Estimated by a model fitted to DFT

Task: estimate the ML-r²SCAN+rVV10 result for Bi2O2S(110)/Ag2ZnSiS4(010).
Answer: work of separation W_sep 0.57 J/m²

Q: What does ML-r²SCAN+rVV10 give for Ti3AlC2(0001)/TlSbTe2(0001) (remark: this method failed a lab check: work of separation)?
A: The work of separation W_sep is 1.76 J/m².

Task: estimate the ML-r²SCAN+rVV10 result for Ru(0001)/valentinite-structured Sb2O3(100) (remark: this method failed a lab check: a work of adhesion's change between two substrates).
Answer: work of separation W_sep 0.84 J/m²

Task: estimate the ML-r²SCAN+rVV10 result for ZrSi2(001)/TaRu(101).
Answer: work of separation W_sep 4.02 J/m²

Task: estimate the ML-r²SCAN+rVV10 result for YSe(100)/BaNb4O6(100).
Answer: work of separation W_sep 2.03 J/m²

Q: What does ML-r²SCAN+rVV10 give for Hf(10-10)/CoPt(001)?
A: The work of separation W_sep is 5.3 J/m².

Q: What does ML-r²SCAN+rVV10 give for NiB(111)/TbMg(110)?
A: The work of separation W_sep is 3.02 J/m².

Q: What does ML-r²SCAN+rVV10 give for CuAl2(101)/LaSn3(100)?
A: The work of separation W_sep is 1.7 J/m².

Task: estimate the ML-r²SCAN+rVV10 result for HoTe(100)/Ru5Si3(010).
Answer: work of separation W_sep 2.22 J/m²

Q: What does ML-r²SCAN+rVV10 give for Al3Sc(111)/scheelite-structured CaWO4(112) (remark: this method failed a lab check: a work of adhesion's change between two substrates)?
A: The work of separation W_sep is 0.87 J/m².

Task: estimate the ML-r²SCAN+rVV10 result for CdAs2(100)/InSb(111)B.
Answer: work of separation W_sep 0.94 J/m²

Q: What does ML-r²SCAN+rVV10 give for Pm-3m TbMg(110) on Fm-3m CeO2(110) (remark: this method failed a lab check: work of separation)?
A: The work of separation W_sep is 2.7 J/m².